These calculated values have been blurred a little, so none is exact

Formula; Case; Functional; Result
fluorite CaF2; nearest-neighbor pair of a hydrogen atom at an interstitial site and a hydrogen interstitial; approximate HSE06; association energy for H_i(-1) + H_i(+1) → H_i–H_i(0) 3.94 eV
ferroelectric orthorhombic HfO2; N_O-Ta_Hf pair; approximate HSE06; pair binding energy at total charge +2 -0.29 eV
Hf0.5Zr0.5O2 in hafnia's polar orthorhombic form, with Hf and Zr in alternate (001) planes; 1NN complex of Ti substituting for Hf with a single Y atom replacing Hf; approximate HSE06; fixed-charge binding energy for Ti_Hf(-2) + Y_Hf(-1) → Ti_Hf–Y_Hf(-3) -0.43 eV
bulk 2H-WS2; interstitial C atoms in the 0 charge state; approximate r2SCAN; migration enthalpy (within the (0 0 1) plane) 3.11 eV